Formula & Space group & Functional & Result \\
\hline
ordered Ba₀.₇₅Ca₀.₂₅ & No. 123 & ML-r2SCAN & lowest plasmon energy 6 eV \\
ScNi2Al2 & P4/mbm & ML-r2SCAN & imaginary part of the interband dielectric function at 5 eV 9 \\
BiNa₂SbSe₄ & No. 10 & ML-r2SCAN shifted to the HSE06 gap + spin-orbit coupling & direct absorption edge (α = 10 μm⁻¹) 1.7 eV \\
Ge2Se & Cmcm & ML-r2SCAN & cohesive energy per atom 3.5 eV per atom \\
BiYO₃ & No. 161 & ML-r2SCAN & largest energy harvesting figure of merit e31,f²/ε 41.1 GPa \\
SiMo₂O₆ & No. 118 & ML-r2SCAN+U shifted to the HSE06 gap & predicted offset of the absorption onset above the band gap 0.20 eV \\
SnGaPt₂Y & No. 129 & ML-r2SCAN & lowest plasmon energy 14 eV \\
AgLaOTe & No. 129 & ML-r2SCAN & ionic permittivity 13 \\
ZrRa₂S₄ & No. 139 & ML-r2SCAN+rVV10 & phonon cutoff frequency 439 cm⁻¹ \\
Zn₁₂Sc₂P₃S₆Br₉ & No. 14 & ML-r2SCAN & elastic modulus c11 59 GPa \\
Rb₂KAs & No. 59 & ML-r2SCAN + spin-orbit coupling & band gap Eg including spin-orbit coupling (r2SCAN) 0.4 eV \\
Co₃BaAs₂ & No. 12 & ML-r2SCAN & charge-current spin polarization Pj 43 % \\